Compound & Space group & Case & Functional & Remark & Result \\
\hline
a-(SnO2)0.611(SiO2)0.218(ZnO)0.135(In2O3)0.036 & - & - & ML-r²SCAN+rVV10 & a learned potential made the glass & modulus of elasticity 106 GPa \\
tetragonal TaPt8 & I4/mmm & - & ML-DFT (r2SCAN) & - & shear elastic modulus 89 GPa \\
triclinic B6Ga & P-1 & (112)-oriented surface, from the bulk band edges & ML-DFT (r2SCAN) & - & ionization potential (IP) 5.3 eV \\
tetragonal Pd2Ti2SiIn & P4/mmm & (100)-oriented surface & ML-DFT-PBEsol & - & E_vac − EF 4.2 eV \\
cubic Hf3As4 & I-43d & - & ML-hybrid DFT (HSE06) & - & estimated band gap 0.0 eV \\
Cd(0001) [P6_3/mmc]/PbSe(111) [Fm-3m] & - & - & ML-r²SCAN+rVV10 & this method failed a lab check & work per unit area to separate the interface into two free surfaces 0.5 J/m2 \\
Pmmn Cu3Sn(001) on P63/mmc Er(10-11) & - & - & ML-r²SCAN+rVV10 & this method failed a lab check & work per unit area to separate the interface into two free surfaces 2.8 J/m2 \\
monoclinic SrY2GeSe2 & Cm & - & ML-r²SCAN+rVV10 & - & bulk modulus 61 GPa \\
orthorhombic PbY2S4 & Ama2 & (100)-oriented surface, from the bulk band edges & ML-DFT (r2SCAN) & - & ionization potential (IP) 5.4 eV \\
rhombohedral SrTi(BO3)2 & R-3 & (10-17)-oriented surface & ML-r²SCAN+U & - & γ_surf 0.8 J/m2 \\
monoclinic Sr16PdSn7O32 & P2/m & - & ML-DFT (r2SCAN) & - & shear elastic modulus 65 GPa \\
rhombohedral gallium tribromide & R-3c & Se_Br, under the most favorable growth conditions for the defect & ML-r²SCAN with HSE06 band edges & further charges may be stable & defect formation energy with EF halfway between the VBM and CBM 1.0 eV \\